# Estimates from a network trained on simulations for materials that may not exist

(10$\bar{1}$0) BaRhZnIn surface (R3m) / ML-r²SCAN / workfunction 3.1 eV
Si$_{1-x}$Ge$_x$ (x = 0.1875)/aluminum arsenide interface on a (001) Si substrate / ML-HSE06 + SOC (remark: this method failed a lab check) / CBM of the second layer relative to the first layer 0.1 eV
K$_2$NaTlCl$_6$ (R3m) / ML-r²SCAN+rVV10 / estimated band gap E$_g$ 2.6 eV
PbPdNpO$_6$ (P$\bar{3}$1c) / ML-r²SCAN / m$_h$ 2.5 m_e
melt-quenched amorphous Sn$_{22.9}$Hf$_{6.2}$In$_{5.1}$O$_{65.8}$ / ML-r²SCAN+rVV10 (remark: a learned potential made the glass) / mass density ρ$_m$ 7.1 g cm⁻³
melt-quenched amorphous Si$_{25.1}$Zn$_{12.4}$O$_{62.5}$ / ML-r²SCAN with HSE06's shift (remark: a learned potential made the glass; this method failed a lab check) / estimated Tauc band gap 4.6 eV
melt-quenched amorphous Si$_{26.4}$Mg$_{7.1}$Zr$_{2.1}$O$_{64.3}$ / ML-r²SCAN+rVV10 (remark: a learned potential made the glass) / formation energy E$_f$ -3.0 eV atom⁻¹
crystalline Ti$_3$ScN$_4$ on an a-ZrO$_2$ substrate, with 4.5 O/nm² at the interface / ML-r²SCAN (remark: a learned potential made the glass) / work of separation W$_{sep}$ without relaxation 5.0 J m⁻²